According to ML-r2SCAN+rVV10, Ce2PuTl3AgS8 (space group Pm) (at 300 K) has a median lifetime of heat-carrying phonons of 4.2 ps.
At the ML-r2SCAN+U level, Mg2LaCrO4 (space group P3) shows a crystal density of 4.98 g/cm³.